Machine-learning estimates, not calculations

HfZrO4 (space group Pc), Sc on Hf's site next to a vacancy of Hf, an ordered alloy by surrogate HSE06 hybrid DFT (remark: shallow levels aren't counted) -> transition level ε(3-/5-) measured from the VBM 2.15 eV
alpha-CaF2, magnesium–chromium complex (Mg_{Ca}–Cr_{i}) by estimated HSE06 hybrid DFT (remark: shallow levels aren't counted) -> transition level ε(3+/2+) measured from the VBM 2.14 eV
4H-SiC (space group P63mc), magnesium–silicon complex (MgSi–SiC) by surrogate HSE06 hybrid DFT (remark: shallow levels aren't counted) -> transition level ε(5+/3+) measured from the VBM 0.1 eV
zinc-blende InP (space group F-43m), iodine–rhenium complex (IP–ReIn) by ML-estimated HSE06 hybrid DFT (remark: shallow levels aren't counted) -> transition level ε(2+/0) measured from the VBM 1.14 eV
diamond cubic Si (space group Fd-3m), interstitial F next to interstitial Ni by ML-estimated HSE06 hybrid DFT (remark: shallow levels aren't counted) -> transition level ε(+/-) measured from the VBM 0.73 eV
theta-Al2O3, niobium–silicon complex (NbAl–SiAl) by ML-HSE06 hybrid DFT (remark: shallow levels aren't counted) -> transition level ε(+/0) measured from the VBM 5.6 eV
α-quartz SiO2, silver–gallium complex (AgSi–GaSi) by ML-predicted HSE06 hybrid DFT (remark: shallow levels aren't counted) -> transition level ε(3-/4-) measured from the VBM 5.18 eV
HfSiO4 (space group I41/amd), magnesium–nitrogen complex (MgSi–NO) by ML-HSE06 hybrid DFT (remark: shallow levels aren't counted) -> transition level ε(3+/2+) measured from the VBM 1.37 eV
wurtzite AlN (space group P63mc), arsenic–iron complex (AsN–FeAl) by ML-estimated HSE06 hybrid DFT (remark: shallow levels aren't counted) -> transition level ε(2+/+) measured from the VBM 0.68 eV
zinc-blende GaSb (space group F-43m), tin–beryllium complex (Sn_{Ga}–Be_{i}) by ML-predicted HSE06 hybrid DFT (remark: shallow levels aren't counted) -> transition level ε(3+/+) measured from the VBM 0.04 eV
monoclinic HfO2, tungsten–copper complex (W_{Hf}–Cu_{i}) by ML-HSE06 hybrid DFT (remark: shallow levels aren't counted) -> transition level ε(4+/3+) measured from the VBM 1.73 eV
cubic BAs (space group F-43m), Ba on B's site next to interstitial H by estimated HSE06 hybrid DFT (remark: shallow levels aren't counted) -> transition level ε(0/-) measured from the VBM 1.63 eV